Rough figures, taken from calculations and perturbed at random

approximate HSE06 gives the nearest-neighbour configuration of the O vacancy and a vacant O site in polar orthorhombic HfO2 a thermodynamic +4/+2 level above the valence band of 3.4 eV.
approximate r2SCAN gives the 0 state of Se(Si) diffusing via V(Si) in 3C-SiC (unpaired electrons: 2) (remark: In r2SCAN the search met a form with two or more host atoms on other elements' sites, 1.6 eV under the path's top) a migration barrier (in all three dimensions) of 4.91 eV.
approximate HSE06 predicts that the +2 state of the interstitial Mg atom in Si (diamond-cubic) has a rate-limiting migration barrier (in all three dimensions) of 1.15 eV.
approximate HSE06 predicts that the nearest-neighbour configuration of substitutional N on the O site and a vacancy on the Al sublattice in α-Al2O3 (remark: N_O–v_Al can rearrange into a lower defect; v_Al can rearrange into a lower defect) has a binding energy for N_O(0) + v_Al(-1) → N_O–v_Al(-1) of 2.47 eV.